Estimates for ideal, clean interfaces

Q: What does ML-predicted r2SCAN+rVV10 give for the Fm-3m Au(100)/Pm-3m YB6(110) interface?
A: The work of separation W_sep is 2.3 J/m².

Q: What does ML-predicted r2SCAN+rVV10 give for the I4/mcm Ba3TiS5(001)/Pmmm KAuO2(010) interface?
A: The work of separation W_sep is 0.25 J/m².

Q: What does ML-predicted r2SCAN+rVV10 give for the P63/mmc Ho(0001)/Fm-3m NdTe(100) interface?
A: The work of separation W_sep is 1.68 J/m².

Q: What does ML-predicted r2SCAN+rVV10 give for the P-3c1 Mg4Nb2O9(0001)/F-43m BN(111)B interface?
A: The work of separation W_sep is 2.43 J/m².